Crystal, Space group, System, Method, Surface energy [J/m²]
ZnBBr6, I41/a, (001) surface, ML-r2SCAN+rVV10, 0.12